| compound | symmetry | theory | daylight transmittance of a 10 nm film [%] |
|---|---|---|---|
| Ca8PtZn2 | No. 8 | ML-r²SCAN | 49.7 |
| Sr2Rh5Au4 | No. 69 | ML-r²SCAN | 26.4 |
| Mn5Ga2Au2 | No. 129 | ML-r²SCAN | 24.8 |
| Mn8NbAl6Rh5 | No. 194 | ML-r²SCAN | 22.7 |
| Sr3In4Si2 | No. 12 | ML-r²SCAN | 19.8 |
| Pd12Cu3Ag | No. 123 | ML-r²SCAN | 25.0 |
| BaRuSc | No. 129 | ML-r2SCAN+rVV10 | 29.5 |
| Nb2Ta2Ga | Pmm2 | ML-r²SCAN | 19.0 |
| Nb2RhAl3 | P63/mmc | ML-r²SCAN | 22.1 |
| MnBe3ZnAu6 | No. 139 | ML-r²SCAN | 33.1 |
| YZn8Sb2 | No. 12 | ML-r²SCAN | 13.7 |
| LaAu2Sn2 | No. 129 | ML-r²SCAN | 21.3 |
| LiAg2Zn | No. 225 | ML-r²SCAN | 59.9 |
| LaPdMg2 | R3m | ML-r²SCAN | 30.9 |
| Nb2Ni2Si3 | No. 63 | ML-r²SCAN | 21.9 |
| Mg2Ni5SnP2 | No. 127 | ML-r²SCAN | 32.5 |
| Ca6ZnAl | No. 139 | ML-r²SCAN | 60.3 |
| MgRh2Al2 | Imma | ML-r²SCAN | 34.8 |
| KZn2Sn2 | No. 129 | ML-r²SCAN | 19.7 |
| CaLa2Rh2Ti7 | R-3m | ML-r²SCAN | 21.7 |
| Y3Co2Au | No. 123 | ML-r²SCAN | 29.4 |
| Al2PuAmO6 | No. 121 | ML-r2SCAN+U | 91 |
| Cu4AgSb | No. 216 | ML-r²SCAN | 23.0 |
| Mg6RhPd | No. 5 | ML-r²SCAN | 30.4 |